Estimates for ideal, clean interfaces

Calculations on a cubic Pd3Sn(100)/pyrite-type CuS2(100) junction with ML-r²SCAN+rVV10 yield a work of separation of 1.93 J/m².
Calculations on a hexagonal Co(10-11)/orthorhombic InVO4(010) junction with ML-r²SCAN+rVV10 (remark: this method failed a lab check: work of separation) yield a work of separation of 1.74 J/m².
With ML-r²SCAN+rVV10, we obtain for an orthorhombic Pd3B(110)/rock-salt NaH(100) junction (remark: this method failed a lab check: work of separation) a work of separation of 1.35 J/m².
Calculations on P63mc Ru7B3(10-10) on Cmcm ScGe(010) with ML-r²SCAN+rVV10 yield a work of separation of 3.76 J/m².
Calculations on a B2 HoMg(110)/hexagonal HfB2(10-11) junction with ML-r²SCAN+rVV10 yield a work of separation of 2.85 J/m².
Calculations on a cubic NaF(100)/rhombohedral KLaO2(10-14) junction with ML-r²SCAN+rVV10 yield a work of separation of 0.41 J/m².
With ML-r²SCAN+rVV10, we obtain for a tetragonal CoSn2(110)/bcc W(100) junction a work of separation of 4.12 J/m².
With ML-r²SCAN+rVV10, we obtain for a trigonal Sb2Te(0001)/hexagonal CdS(0001)A junction (remark: this method failed a lab check: work of separation) a work of separation of 0.27 J/m².
With ML-r²SCAN+rVV10, we obtain for Fm-3m LaSe(100) on P4/mbm YB4(001) a work of separation of 2.44 J/m².
Calculations on an orthorhombic Ti6Ge5(110)/B2 YAg(110) junction with ML-r²SCAN+rVV10 yield a work of separation of 2.54 J/m².
With ML-r²SCAN+rVV10, we obtain for an orthorhombic BaAg2(011)/cubic CoSi(100) junction a work of separation of 1.79 J/m².
Calculations on a cubic CaTe(100)/trigonal MgCl2(0001) junction with ML-r²SCAN+rVV10 yield a work of separation of 0.17 J/m².
Calculations on a cubic HfW2(110)/cubic CoSi(110) junction with ML-r²SCAN+rVV10 yield a work of separation of 4.87 J/m².
Calculations on a tetragonal TaO2(100)/cubic Pd3Sn(100) junction with ML-r²SCAN+rVV10 yield a work of separation of 1.64 J/m².
With ML-r²SCAN+rVV10, we obtain for a cubic YB12(100)/hexagonal GaN(11-20) junction (remark: this method failed a lab check: work of separation) a work of separation of 3.34 J/m².
With ML-r²SCAN+rVV10, we obtain for an Ag(111) coating on CaWO4(001) (remark: this method failed a lab check: a work of adhesion's change between two substrates) a work of separation of 0.47 J/m².